Estimates from a network trained on simulations:

non-crystalline Mg₀.₄₇Si₀.₄₁Y₀.₁₂O₁.₄₇ by an ML model of a learned potential -> mass density ρ_m 3.07 g cm⁻³
non-crystalline SiMgTaOxNy (Si:Mg:Ta = 53:40:7, O:N = 92:8) by an ML model of a learned potential -> mass density ρ_m 3.10 g cm⁻³
non-crystalline Ge₈Se₆₃Si₅Te₂₄ by an ML model of a learned potential -> mass density ρ_m 4.39 g cm⁻³
amorphous Sb15Si12S73 by an ML model of a learned potential -> mass density ρ_m 2.64 g cm⁻³
non-crystalline As₇Sb₁₅Se₇₂Si₆ by an ML model of a learned potential -> mass density ρ_m 4.44 g cm⁻³
amorphous Si83Ta17 oxynitride with 36% N by an ML model of a learned potential -> mass density ρ_m 3.60 g cm⁻³
amorphous As51Mg49 oxynitride with 8% N by an ML model of a learned potential -> mass density ρ_m 3.59 g cm⁻³
non-crystalline As₃₅Ge₁₁Se₅₄ by an ML model of a learned potential -> mass density ρ_m 4.17 g cm⁻³
amorphous Si68Mg29La3 oxynitride with 36% N by an ML model of a learned potential -> mass density ρ_m 2.89 g cm⁻³
non-crystalline As₂₆Ge₁₀S₃₈Se₂₆ by an ML model of a learned potential -> mass density ρ_m 3.34 g cm⁻³
non-crystalline SiMgTaOxNy (Si:Mg:Ta = 46:45:9, O:N = 73:27) by an ML model of a learned potential -> mass density ρ_m 3.46 g cm⁻³
non-crystalline Ta₀.₇₅Si₀.₂₅O₂.₃₇₅ by an ML model of a learned potential -> mass density ρ_m 5.46 g cm⁻³
non-crystalline Te₀.₆₁Ta₀.₃₉O₂.₁₉₅ by an ML model of a learned potential -> mass density ρ_m 5.35 g cm⁻³
amorphous As91La9 oxide by an ML model of a learned potential -> mass density ρ_m 3.81 g cm⁻³
non-crystalline Ga₁₁Sb₃₄Se₅₅ by an ML model of a learned potential -> mass density ρ_m 5.19 g cm⁻³
amorphous Sb24Ga22S38Se16 by an ML model of a learned potential -> mass density ρ_m 4.41 g cm⁻³
non-crystalline Sc₀.₅₇La₀.₃₄Si₀.₀₉O₁.₅₄₅ by an ML model of a learned potential -> mass density ρ_m 4.72 g cm⁻³
non-crystalline Ge₁₇Sb₆Se₇₇ by an ML model of a learned potential -> mass density ρ_m 4.18 g cm⁻³
amorphous S36Te64 by an ML model of a learned potential -> mass density ρ_m 4.93 g cm⁻³
amorphous Si36Au35Ta29 oxide by an ML model of a learned potential -> mass density ρ_m 4.63 g cm⁻³
amorphous As51Te49 by an ML model of a learned potential -> mass density ρ_m 5.33 g cm⁻³
amorphous Sb54Y46 oxynitride with 39% N by an ML model of a learned potential -> mass density ρ_m 5.20 g cm⁻³
non-crystalline As₆Se₉₀Si₄ by an ML model of a learned potential -> mass density ρ_m 3.97 g cm⁻³
non-crystalline TaMgOxNy (Ta:Mg = 77:23, O:N = 66:34) by an ML model of a learned potential -> mass density ρ_m 6.09 g cm⁻³
non-crystalline As₄₁Se₂₄Si₃₅ by an ML model of a learned potential -> mass density ρ_m 3.74 g cm⁻³
non-crystalline As₃₂S₃₇Se₁₃Si₁₈ by an ML model of a learned potential -> mass density ρ_m 2.80 g cm⁻³
non-crystalline Ga₆Sb₁₀Si₆Te₇₈ by an ML model of a learned potential -> mass density ρ_m 5.54 g cm⁻³
amorphous As77Mg23 oxide by an ML model of a learned potential -> mass density ρ_m 3.49 g cm⁻³
non-crystalline Ga₁₃Ge₂₀Se₅₉Te₈ by an ML model of a learned potential -> mass density ρ_m 4.38 g cm⁻³
amorphous Sb25As15Se39Te21 by an ML model of a learned potential -> mass density ρ_m 5.18 g cm⁻³
non-crystalline Y₀.₄₅Si₀.₃₅Al₀.₂O₁.₆₇₅ by an ML model of a learned potential -> mass density ρ_m 3.84 g cm⁻³
non-crystalline MgSiOxNy (Mg:Si = 78:22, O:N = 71:29) by an ML model of a learned potential -> mass density ρ_m 2.88 g cm⁻³